crystal	symmetry	case	method	remark	result
ScB$_{2}$Se$_{6}$ (2L)	-	-	ML-r2SCAN+rVV10	this method failed a lab check	reversible work of separation per unit interface area 0.288 J/m²
trigonal Al$_{3}$Au$_{2}$Ga	P$\bar{3}$m1	-	ML-r²SCAN	-	estimated band gap 0.00 eV
orthorhombic MgScSn	Pnma	-	ML-r²SCAN	-	plasma frequency 2.76 eV
tetragonal NaPPdS$_{4}$(411) slab	I4/mcm	from the bulk band edges	ML-HSE	-	ionization potential (IP) 6.34 eV
film of IrSi on a-SiO$_{2}$	-	-	ML-r²SCAN	a learned potential made the glass	work per unit area to separate the interface without relaxation 0.57 J/m²
orthorhombic Mo$_{5}$SiTa$_{6}$	Immm	-	ML-r²SCAN	-	plasma frequency 3.95 eV
amorphous Ge68Te16Se16	-	-	ML-r2SCAN+rVV10	a learned potential made the glass	Young's modulus (Y) 47.1 GPa
cubic As$_{3}$BLi$_{4}$(110) slab	Im$\bar{3}$m	-	ML-r²SCAN	-	surface energy σ 0.32 J/m²